Surrogate-model predictions

Q: What does ML-estimated r²SCAN+rVV10 give for TiB₂(101̄1) with a ZrNi₃(101̄0) overlayer?
A: The work of separation is 4.5 J/m².